Machine-learning estimates, not calculations

1. LaPd3(110) covered by Mo5Si3(110): estimated r²SCAN+rVV10 work of separation 3.44 J/m²
2. P63/mmc Ti(10-10) on R3m InSe(0001): estimated r²SCAN+rVV10 (remark: this method failed a lab check: work of separation) work of separation 2.3 J/m²
3. Ag2BaS2(10-11) covered by WN(0001): estimated r²SCAN+rVV10 (remark: this method failed a lab check: work of separation) work of separation 1.86 J/m²
4. CaAg(010) covered by Nb3Te(110): estimated r²SCAN+rVV10 work of separation 1.96 J/m²
5. WSi2(110) covered by ZrTe(10-10): estimated r²SCAN+rVV10 work of separation 1.21 J/m²
6. AlN(11-20) covered by YNi2(110): estimated r²SCAN+rVV10 (remark: this method failed a lab check: work of separation) work of separation 2.35 J/m²
7. Xe(111) covered by RbSmS2(10-11): estimated r²SCAN+rVV10 work of separation 0.13 J/m²
8. AlP(110) covered by NiSi2(110): estimated r²SCAN+rVV10 (remark: this method failed a lab check: work of separation) work of separation 1.62 J/m²
9. P-3m1 SrMg2Bi2(10-11) on I-42m Zr3GeO8(101): estimated r²SCAN+rVV10 work of separation 1.48 J/m²
10. CaMgC2O6(10-14) covered by TaSi2(10-11): estimated r²SCAN+rVV10 (remark: this method failed a lab check: work of separation) work of separation 0.62 J/m²
11. TmTl(110) covered by Sn(110): estimated r²SCAN+rVV10 work of separation 1.7 J/m²
12. Fm-3m Co2FeAl(110) on P-3m1 Ni2In3(10-10): estimated r²SCAN+rVV10 work of separation 2.76 J/m²